Estimates from a network trained on simulations for real and hypothetical materials (not first-principles results)

Q: What does ML-HSE06 hybrid DFT give for LaInN<sub>2</sub> (space group R-3m, no. 166)?
A: The predicted band gap E<sub>g</sub> is 2.09 eV.

Task: estimate the ML-r2SCAN with HSE06 band edges result for La_Ba in BaNiO3 (space group P63/mmc) (Δμ at the growth limit of lowest defect ΔH_f) (remark: further charges may be stable).
Answer: formation energy with the Fermi level at midgap -0.02 eV